trigonal Mg$_{5}$Ta$_{4}$O$_{15}$ in P3 was studied in ML-HSE06 hybrid DFT, where its predicted energy band gap equals 5.4 eV.
Within ML-r2SCAN meta-GGA, an orthorhombic Cs$_{2}$Cr$_{3}$Te$_{4}$(100) slab in Fmm2 is found to have an E$_{surf}$ of 0.2 J m⁻².
The Sn$_\text{As}$ defect in rhombohedral As$_{2}$Te$_{2}$Se in R$\bar{3}$m was studied in an ML model of the study of a defect (r2SCAN+rVV10, against HSE06's band edges) (remark: further charges may be stable), where its mid-gap defect formation energy in the most favourable chemical-potential limit equals 0.4 eV.
Within ML-HSE06+SOC, the junction between ZnCdTe (Zn fraction 0.1875) and HgMgTe (Hg fraction 0.5625) (substrate: CdTe(001)) (remark: this method failed a lab check) is found to have a conduction band offset of Hg$_{0.5625}$Mg$_{0.4375}$Te with respect to Zn$_{0.1875}$Cd$_{0.8125}$Te of -0.3 eV.